Surrogate-model predictions for materials that may not exist (not calculations)

TiAl(101) on CaCO3(10−14) (calcite structure); ML-r2SCAN+rVV10 with HSE06 band edges; n-type SBH 2.72 eV
Fe(110) on an InTaO4(010) (wolframite type) substrate; ML-r2SCAN+rVV10 with HSE06 band edges; n-type SBH 1.44 eV
K(110) on a C(111) (diamond structure) substrate; ML-r2SCAN+rVV10 with HSE06 band edges; n-type SBH 3.30 eV
Bi(0001) on a Hf-ended SrHfO3(010) (orthorhombic perovskite type) substrate; ML-r2SCAN+rVV10 with HSE06 band edges; n-type SBH 3.12 eV
Co(0001) on MgO(110) (rock salt structure); ML-r2SCAN+rVV10 with HSE06 band edges; n-type SBH 3.01 eV
Ba(110) on a LaOCl(001) (matlockite type) substrate; ML-r2SCAN+rVV10 with HSE06 band edges; n-type SBH 0.40 eV
CoAl(110) on a Sr-ended SrZrO3(101) (orthorhombic perovskite type) substrate; ML-r2SCAN+rVV10 with HSE06 band edges; n-type SBH 1.62 eV
Al3Sc(111) on an Al2O3(11−20) (corundum structure) substrate; ML-r2SCAN+rVV10 with HSE06 band edges; n-type SBH 2.88 eV
Pd(111) on a LaPO4(010) (monazite type) substrate; ML-r2SCAN+rVV10 with HSE06 band edges; n-type SBH 4.29 eV
V(110) on a Mg2SiO4(100) (olivine type) substrate; ML-r2SCAN+rVV10 with HSE06 band edges; n-type SBH 2.30 eV
CoAl(110) on a Sr-ended SrHfO3(010) (orthorhombic perovskite type) substrate; ML-r2SCAN+rVV10 with HSE06 band edges; n-type SBH 2.54 eV
RuAl(110) on a LiTaO3(11−20) (lithium niobate type) substrate; ML-r2SCAN+rVV10 with HSE06 band edges; n-type SBH 1.49 eV
Rh(111) on CaTiO3(001) (orthorhombic perovskite structure); ML-r2SCAN+rVV10 with HSE06 band edges; n-type SBH 0.51 eV
Ir(111) on a CaSnO3(001) (orthorhombic perovskite type) substrate; ML-r2SCAN+rVV10 with HSE06 band edges; n-type SBH 1.19 eV
CoAl(110) on a Ca-ended CaZrO3(010) (orthorhombic perovskite type) substrate; ML-r2SCAN+rVV10 with HSE06 band edges; n-type SBH 1.86 eV
Nb(110) on a SrMoO4(001) (scheelite type) substrate; ML-r2SCAN+rVV10 with HSE06 band edges; n-type SBH 0.68 eV
Co(0001) on a BaO-ended BaTiO3(001) (cubic perovskite type) substrate; ML-r2SCAN+rVV10 with HSE06 band edges; n-type SBH 1.38 eV
Sn(100) on BAs(110) (zinc blende structure); ML-r2SCAN+rVV10 with HSE06 band edges; n-type SBH 1.53 eV
Fe(110) on Li3PO4(110) (lithiophosphate structure); ML-r2SCAN+rVV10 with HSE06 band edges; n-type SBH 4.20 eV
Cr(110) on CuAlO2(01−12) (delafossite structure); ML-r2SCAN+rVV10 with HSE06 band edges; n-type SBH 1.71 eV
Al(001) on a SrHfO3(001) (orthorhombic perovskite type) substrate; ML-r2SCAN+rVV10 with HSE06 band edges; n-type SBH 1.30 eV
Co(0001) on a CaWO4(112) (scheelite type) substrate; ML-r2SCAN+rVV10 with HSE06 band edges; n-type SBH 1.38 eV
Pd(111) on a TeO2(100) (paratellurite type) substrate; ML-r2SCAN+rVV10 with HSE06 band edges; n-type SBH 2.15 eV
W(110) on a Bi2O3(−101) (bismite type) substrate; ML-r2SCAN+rVV10 with HSE06 band edges; n-type SBH 1.27 eV